A fitted model's guesses for known or invented materials (not calculations)

We ran ML-r2SCAN+rVV10 on the (112) facet of Ni$_{5}$SbTe$_{2}$ (space group I4/mmm, No. 139) and found that its work function Φ is 4.51 eV.
When a dilute Pd solute in copper (Cu) (space group Im$\bar{3}$m, No. 229) is calculated with ML-r2SCAN, the E$_{sol}$ relative to the pure solute element is -0.33 eV.
We ran ML-r2SCAN on UCoB$_{4}$ (space group Pbam, No. 55) and found that its G-modulus is 186 GPa.
When a-Ba$_{21}$S$_{23}$Sb$_{16}$Te$_{40}$ is calculated with ML-r2SCAN+rVV10 (remark: a learned potential made the glass), the formation energy is -0.66 eV per atom.
We ran ML-r2SCAN on Sm$_{2}$Ta$_{7}$Co$_{3}$O$_{23}$ (space group C2/m, No. 12) and found that its G-modulus is 85 GPa.
When Pt$_{3}$Ag$_{2}$Au$_{4}$ (space group C2/m, No. 12) is calculated with ML-r2SCAN+rVV10, the G-modulus is 43.9 GPa.
When Na12BiSb3S12 (space group Cc) is calculated with ML-r2SCAN+rVV10 (remark: without LO-TO splitting), the highest phonon wavenumber at q = 0 (without LO–TO splitting) is 352 cm-1.
We ran ML-r2SCAN on Mg$_{4}$TiPd$_{5}$ (space group Cmmm, No. 65) and found that its room-temperature resistivity is 17.1 micro-ohm cm.
We ran ML-r2SCAN on Na$_{2}$Pa$_{2}$Cu$_{3}$SbS$_{8}$ (space group Cmcm, No. 63) (remark: without LO-TO splitting) and found that its highest phonon wavenumber at q = 0 (without LO–TO splitting) is 347 cm-1.
We ran ML-r2SCAN on the Pt host with Bi solute at T = 900 K and found that its segregation free energy at grain boundaries (ΔF$_{seg}$) is -0.66 eV.
When Fe3Cu2Bi3O10 (space group P2/c) is calculated with ML-r2SCAN+U, the electron band mass is 2.48 m_e.
We ran ML-HSE06 with spin–orbit coupling on the InGaAs (In content 81.25%)–InGaP (In content 68.75%) heterointerface (substrate: InP(001)) (remark: this method failed a lab check) and found that its valence band offset ΔE$_{v}$ (positive if lower in In$_{0.6875}$Ga$_{0.3125}$P) is 0.41 eV.
When the PtTe/1L PdSe$_{2}$ contact is calculated with ML-r2SCAN+rVV10 with HSE06 band edges (remark: this method failed a lab check), the electron barrier height is 1.10 eV.
When the (01$\bar{1}$1) facet of Sc$_{3}$GaZn$_{2}$ (space group P$\bar{3}$m1, No. 164) is calculated with ML-r2SCAN, the work function Φ is 3.52 eV.
When YNi on amorphous ZrO2 with 2 O/nm² between them is calculated with ML-r2SCAN (remark: a learned potential made the glass), the unrelaxed work of separation is 4.02 J m-2.
When the (0001) facet of LaBiO$_{2}$ (space group R$\bar{3}$m, No. 166) is calculated with ML-r2SCAN+rVV10, the surface energy σ is 0.74 J m-2.
We ran ML-r2SCAN+U on Ac3La2Re5Ni5O30 (space group P-1) and found that its effective mass of a hole (m*$_{h}$) is 6.5 m_e.
When the In$_{0.8125}$Ga$_{0.1875}$As$_{0.875}$P$_{0.125}$–In$_{0.5625}$Al$_{0.4375}$As$_{0.5}$P$_{0.5}$ heterointerface (substrate: InP(001)) is calculated with ML-HSE06 with spin–orbit coupling (remark: this method failed a lab check), the valence band offset ΔE$_{v}$ (positive if lower in In$_{0.5625}$Al$_{0.4375}$As$_{0.5}$P$_{0.5}$) is 0.40 eV.
When the (01$\bar{1}$8) facet of Sc$_{4}$Pd$_{3}$Ga (space group R$\bar{3}$m, No. 166) is calculated with ML-r2SCAN+rVV10, the work function Φ is 3.75 eV.
We ran ML-r2SCAN on amorphous Co$_{12}$Fe$_{46}$Nb$_{20}$Ni$_{22}$ alloy (remark: a learned potential made the glass) and found that its formation energy is 0.07 eV per atom.
When WN on an InAlAs$_{2}$ (110) substrate is calculated with ML-r2SCAN, the interfacial energy σ is -1.15 J m-2.
We ran ML-r2SCAN on Mg$_{2}$ZrPd$_{9}$ (space group P4/mmm, No. 123) and found that its estimated energy band gap is 0.00 eV.
When Pd9Ir2Pt (space group P4/mmm) is calculated with ML-r2SCAN, the bulk modulus B$_{0}$ is 214 GPa.
We ran ML-r2SCAN+rVV10 on amorphous S50Ba31In19 oxide (remark: a learned potential made the glass) and found that its density ρ is 4.33 g/cm3.